Machine-learning estimates, not calculations

surrogate r²SCAN+rVV10 run on Pm-3n W(100) on Fd-3m Ca2Ta2O7(100) (remark: this method failed a lab check: work of separation) finished: interfacial work of separation = 2.3 J/m²
surrogate r²SCAN+rVV10 run on Fm-3m Ag(111) on Im-3m Na(110) finished: interfacial work of separation = 1.2 J/m²
surrogate r²SCAN+rVV10 run on L10 MnPt (001) deposited on trigonal CaZn2As2 (10-11) (remark: this method failed a lab check: work of separation) finished: interfacial work of separation = 2.1 J/m²
surrogate r²SCAN+rVV10 run on CsCl-type TmTl (110) deposited on rhombohedral Sb (0001) finished: interfacial work of separation = 1.2 J/m²
surrogate r²SCAN+rVV10 run on rhombohedral As (0001) deposited on β-WP2 (010) finished: interfacial work of separation = 0.4 J/m²
surrogate r²SCAN+rVV10 run on cubic TiNiSn (110) deposited on tetragonal LaOF (001) finished: interfacial work of separation = 1.5 J/m²
surrogate r²SCAN+rVV10 run on B2 HoMg (100) deposited on γ′-Cu3Al (100) finished: interfacial work of separation = 2.7 J/m²
surrogate r²SCAN+rVV10 run on Im-3m Ir3Ge7(100) on P4/nmm SnO(001) (remark: this method failed a lab check: work of separation) finished: interfacial work of separation = 0.6 J/m²
surrogate r²SCAN+rVV10 run on Cmcm ScGe(111) on C2/m Ni3Sn4(100) finished: interfacial work of separation = 2.6 J/m²
surrogate r²SCAN+rVV10 run on monoclinic MgWO4 (11-1) deposited on tetragonal AgGaS2 (101) finished: interfacial work of separation = 0.5 J/m²
surrogate r²SCAN+rVV10 run on fcc Cu (100) deposited on trigonal Ta2C (10-10) finished: interfacial work of separation = 4.4 J/m²
surrogate r²SCAN+rVV10 run on interface between CoAl (110) and RuO2 (110) (rutile structure) (remark: this method has passed no lab check, and failed one on pairs that react) finished: interfacial work of separation = 3.1 J/m²
surrogate r²SCAN+rVV10 run on cubic VN (100) deposited on chalcopyrite AgAlTe2 (101) (remark: this method failed a lab check: work of separation) finished: interfacial work of separation = 0.6 J/m²
surrogate r²SCAN+rVV10 run on orthorhombic IrGe (101) deposited on bcc Mo (100) finished: interfacial work of separation = 4.6 J/m²
surrogate r²SCAN+rVV10 run on cubic TmMg (100) deposited on tetragonal MnAl (201) finished: interfacial work of separation = 2.7 J/m²
surrogate r²SCAN+rVV10 run on P63/mcm Ti5Si3(0001) on R-3m CaUO4(01-12) (remark: this method failed a lab check: work of separation) finished: interfacial work of separation = 2.7 J/m²
surrogate r²SCAN+rVV10 run on cubic LaB6 (111) deposited on hexagonal Ta5N6 (0001) finished: interfacial work of separation = 2.1 J/m²
surrogate r²SCAN+rVV10 run on orthorhombic CsS (011) deposited on rhombohedral Al6Ge5 (10-11) finished: interfacial work of separation = 0.5 J/m²
surrogate r²SCAN+rVV10 run on MAX-phase Zr2InN (0001) deposited on hexagonal TaB2 (10-11) finished: interfacial work of separation = 4.5 J/m²
surrogate r²SCAN+rVV10 run on Pm-3n Mo3Si(110) on F-43m BN(110) (remark: this method failed a lab check: work of separation) finished: interfacial work of separation = 2.4 J/m²
surrogate r²SCAN+rVV10 run on antifluorite Na2O (111) deposited on rhombohedral Ba3As2O8 (0001) finished: interfacial work of separation = 0.7 J/m²
surrogate r²SCAN+rVV10 run on CsCl-type HoHg (100) deposited on L-Mg2NF (001) (remark: this method failed a lab check: work of separation) finished: interfacial work of separation = 1.5 J/m²
surrogate r²SCAN+rVV10 run on hexagonal Re (0001) deposited on rhombohedral HgIn (10-14) finished: interfacial work of separation = 2.3 J/m²
surrogate r²SCAN+rVV10 run on P63/mmc TaS2(0001) on P6/mmm SrPd5(11-21) finished: interfacial work of separation = 1.8 J/m²